Estimates for ideal, clean interfaces

compound  functional  remark  result
film of Pm-3m RuAl (100) on I4/mcm Ta2Si (101)  ML-predicted r2SCAN+rVV10  -  ideal work of separation (W_sep) 6.2 J m-2
film of Cmcm Ta3N5 (110) on P-31m CaSb2O6 (10-12)  ML-predicted r2SCAN+rVV10  -  ideal work of separation (W_sep) 1.43 J m-2
film of Fd-3m Bi2Ru2O7 (100) on C2/m AlNbO4 (20-1)  ML-predicted r2SCAN+rVV10  this method failed a lab check: work of separation  ideal work of separation (W_sep) 1 J m-2
film of P63/mmc Cd (0001) on Pm-3m Ti3AlC (100)  ML-predicted r2SCAN+rVV10  -  ideal work of separation (W_sep) 1.8 J m-2
film of P213 PdGa (100) on I4/mmm Ba2HfS4 (001)  ML-predicted r2SCAN+rVV10  this method failed a lab check: work of separation  ideal work of separation (W_sep) 1.16 J m-2
film of P-6m2 ZrTe (11-20) on Fm-3m Al (100)  ML-predicted r2SCAN+rVV10  -  ideal work of separation (W_sep) 1.44 J m-2
film of Cmcm NbB (001) on Pm-3m PbTiO3 (110)  ML-predicted r2SCAN+rVV10  this method failed a lab check: work of separation  ideal work of separation (W_sep) 2.46 J m-2
film of Fm-3m LaMg3 (111) on Immm RbO (011)  ML-predicted r2SCAN+rVV10  this method failed a lab check: work of separation  ideal work of separation (W_sep) 1.06 J m-2
film of Pnnm CuSe2 (101) on P63cm GdInO3 (10-10)  ML-predicted r2SCAN+rVV10  this method failed a lab check: work of separation  ideal work of separation (W_sep) 1.14 J m-2
film of Al (111) on β-NaFeO2-structured LiGaO2 (100)  ML-predicted r2SCAN+rVV10  this method failed a lab check: a work of adhesion's change between two substrates  separation work 1.92 J m-2
film of P42/mnm CoGa3 (100) on Fm-3m TaN (100)  ML-predicted r2SCAN+rVV10  -  ideal work of separation (W_sep) 2.17 J m-2
film of In (101) on orthorhombic perovskite-structured YAlO3 (010)  ML-predicted r2SCAN+rVV10  this method failed a lab check: a work of adhesion's change between two substrates  separation work 1.37 J m-2
Fm-3m HfB12(100) on Cmcm YGe(001)  ML-predicted r2SCAN+rVV10  -  ideal work of separation (W_sep) 2.53 J m-2
film of La (001) on B-terminated aluminium diboride-structured MgB2 (10−14)  ML-predicted r2SCAN+rVV10  this method has passed no lab check, and failed one on pairs that react  separation work 2.65 J m-2
I4/mmm In(001) on Fm-3m Ni(100)  ML-predicted r2SCAN+rVV10  -  ideal work of separation (W_sep) 2.8 J m-2
film of Au (001) on TaN-terminated ε-Fe2N-structured Ta2N (11−21)  ML-predicted r2SCAN+rVV10  this method has passed no lab check, and failed one on pairs that react  separation work 3.5 J m-2
P63/mmc RhTe(10-11) on R-3m Bi4Te3(10-14)  ML-predicted r2SCAN+rVV10  this method failed a lab check: work of separation  ideal work of separation (W_sep) 1.35 J m-2
film of I4/m Hf5Te4 (110) on P6/mmm TaB2 (0001)  ML-predicted r2SCAN+rVV10  -  ideal work of separation (W_sep) 2.19 J m-2
film of Fm-3m CaTe (100) on C2/m Ca3V2O8 (100)  ML-predicted r2SCAN+rVV10  -  ideal work of separation (W_sep) 0.57 J m-2
film of P212121 Ag2GeO3 (001) on P43212 ZnP2 (001)  ML-predicted r2SCAN+rVV10  -  ideal work of separation (W_sep) 1.34 J m-2
film of P-6m2 MoC (10-10) on I4/mmm MoSi2 (101)  ML-predicted r2SCAN+rVV10  -  ideal work of separation (W_sep) 3.96 J m-2
film of Sr (001) on anti-rutile-structured Ti2N (110)  ML-predicted r2SCAN+rVV10  this method has passed no lab check, and failed one on pairs that react  separation work 1.54 J m-2
Pnma PdSi(111) on Fm-3m Cu(100)  ML-predicted r2SCAN+rVV10  -  ideal work of separation (W_sep) 2.97 J m-2
film of Pnma Cr3C2 (001) on Fm-3m HoN (100)  ML-predicted r2SCAN+rVV10  this method failed a lab check: work of separation  ideal work of separation (W_sep) 2.72 J m-2